* Al₀.₀₆₂₅Ga₀.₉₃₇₅Sb₀.₇₅P₀.₂₅–In₀.₂₅Al₀.₅₆₂₅Ga₀.₁₈₇₅P heterointerface, pseudomorphic on GaAs(110): ML-HSE06 + spin-orbit coupling (remark: this method failed a lab check) conduction band lineup (In₀.₂₅Al₀.₅₆₂₅Ga₀.₁₈₇₅P measured from Al₀.₀₆₂₅Ga₀.₉₃₇₅Sb₀.₇₅P₀.₂₅) 0.1 eV
* In₀.₅Ga₀.₅As₀.₄₃₇₅P₀.₅₆₂₅–In₀.₅Al₀.₅As₀.₇₅P₀.₂₅ heterointerface, pseudomorphic on GaAs(001): ML-HSE06 + spin-orbit coupling (remark: this method failed a lab check) conduction band lineup (In₀.₅Al₀.₅As₀.₇₅P₀.₂₅ measured from In₀.₅Ga₀.₅As₀.₄₃₇₅P₀.₅₆₂₅) 0.3 eV